Surrogate-model predictions

Compound & Method & Remark & Work of separation [J m⁻²] \\
\hline
ZnAs₂ (100)/CaHBr (001) & estimated r²SCAN+rVV10 & - & 0.25 \\
Fm-3m Rb2S(110) on P42/mnm NiF2(110) & estimated r²SCAN+rVV10 & - & 0.65 \\
rutile-structured GeO₂ (101) covered by TiAl (101) & estimated r²SCAN+rVV10 & this method failed a lab check: a work of adhesion's change between two substrates & 5.02 \\
V₃B₂ (110)/CuAl₂ (101) & estimated r²SCAN+rVV10 & - & 4 \\
AlGaN₂ (010) [wurtzite (10-10)]/Cu₂CdSiS₄ (110) & estimated r²SCAN+rVV10 & - & 0.81 \\
Pnma PtSi(101) on Cmcm YSi(111) & estimated r²SCAN+rVV10 & - & 2.72 \\
CoGe₂ (201)/WC (101̄1) & estimated r²SCAN+rVV10 & - & 3.59 \\
BaMoO₃ (110)/CdO (100) & estimated r²SCAN+rVV10 & this method failed a lab check: work of separation & 1.69 \\
TaN (112̄0) (P6̄2m)/Ba₂SnO₄ (001) & estimated r²SCAN+rVV10 & this method failed a lab check: work of separation & 0.63 \\
Mo (100)/TbMg (110) & estimated r²SCAN+rVV10 & - & 3 \\
LaMg (110)/La₂BiO₂ (101) & estimated r²SCAN+rVV10 & - & 1.82 \\
YAg (100)/YPt₃ (100) & estimated r²SCAN+rVV10 & - & 4.73 \\
YGe₃ (001)/CaTi₂O₄ (010) & estimated r²SCAN+rVV10 & - & 1.67 \\
Mg₄Nb₂O₉ (0001)/Sb₂Te₃ (0001) & estimated r²SCAN+rVV10 & - & 0.49 \\
NbGe₂ (0001)/MgMoN₂ (0001) & estimated r²SCAN+rVV10 & this method failed a lab check: work of separation & 1.95 \\
P6222 TaGe2(0001) on R32 Ni3Se2(10-11) & estimated r²SCAN+rVV10 & - & 2.12 \\
HfTe₅ (021)/NbP (101) & estimated r²SCAN+rVV10 & - & 1.38 \\
Ta₆S (101̄)/CoPt (100) & estimated r²SCAN+rVV10 & - & 4.56 \\
CoSn (101̄0)/hexagonal BN (0001) & estimated r²SCAN+rVV10 & this method failed a lab check: work of separation & 0.46 \\
PdAs₂ (100)/YPd₃ (110) & estimated r²SCAN+rVV10 & - & 2.59 \\
HfGeTe₄ (010)/LuNbO₄ (010) & estimated r²SCAN+rVV10 & - & 0.21 \\
ScB₂ (101̄1)/Tb (0001) & estimated r²SCAN+rVV10 & - & 2.89 \\
tetragonal GeO₂ (101)/Na₃As (0001) & estimated r²SCAN+rVV10 & - & 1.07 \\
SiO₂ (110) (I4̄2d)/PbSb₂O₆ (101̄1) & estimated r²SCAN+rVV10 & - & 2.07 \\
Fe₃Al (110)/Ba₂CaWO₆ (110) & estimated r²SCAN+rVV10 & this method failed a lab check: work of separation & 1.6 \\
P-6m2 WC(10-10) on Fd-3m LiGa(110) & estimated r²SCAN+rVV10 & - & 2.47 \\
P21/c NdSe2(10-2) on P-62m SrAs(10-10) & estimated r²SCAN+rVV10 & - & 1.22 \\
BaAg₅ (112̄1)/Fe₃Al₂Si₄ (010) & estimated r²SCAN+rVV10 & - & 2.06 \\
CsAu (100)/monoclinic Al₂O₃ (100) & estimated r²SCAN+rVV10 & - & 0.35 \\
Pb(001) on CaWO4(001) (scheelite structure) & estimated r²SCAN+rVV10 & this method failed a lab check: a work of adhesion's change between two substrates & 0.33 \\
BaCu₂O₂ (001)/KH (100) & estimated r²SCAN+rVV10 & - & 1.24 \\
Cu₂ZnSnS₄ (100)/rhombohedral LaAlO₃ (011̄2) & estimated r²SCAN+rVV10 & - & 1.09 \\